Estimates, from a fitted model

compound | ML-estimated melting temperature [K]
rhombohedral Ca₂Mg(AlO₂)₆ (R3̄, No. 148): 1913
trigonal K₃Sb₂Cl₉ (P3̄m1, No. 164): 735
KMgBr₃: 790
triclinic Na₄HgF₆ (P1̄, No. 2): 871
KS₃: 562
K₃PrBr₆: 914
GaSnF₅: 697
NaTe₂: 679
hexagonal EuTb₄ (P6₃/mmc, No. 194): 1296
Sc₂Pd₃Se₂: 1560
rhombohedral CaPtBr₆ (R3̄, No. 148): 745
PCa₃: 1314
Y₁₁Ta₃Sn₂O₂₈: 2364
MoCl₆: 394
Ti₀.₇₅Er₀.₂₅CoSb: 1696
Br2O5: 378